Al0.8125Ga0.1875As0.875P0.125–In0.25Al0.75As0.25P0.75 heterointerface on GaAs(110) / ML-HSE06 + spin-orbit coupling / estimated second layer's gap 2.10 eV
GaAs0.875Sb0.125/In0.3125Al0.5Ga0.1875As on GaAs(110) / ML-HSE06 + spin-orbit coupling / estimated second layer's gap 1.58 eV
GaSb–AlAs1−xPx (x = 0.125) heterointerface on ZnSe0.3125Te0.6875(001) / ML-HSE06 + spin-orbit coupling / estimated second layer's gap 1.55 eV
In0.4375Ga0.5625As0.5625P0.4375–GaAs1−xPx (x = 0.25) heterointerface on GaAs(001) / ML-HSE06 + spin-orbit coupling / estimated second layer's gap 1.51 eV